Machine-learning estimates, not calculations

Within ML-HSE, a rhenium–iron defect pair (Re_Hf–Fe_Hf) in polar orthorhombic HfO2 in #29 is found to have an E_bind (energy cost of separating the pair) for neutral defects of 2.84 eV.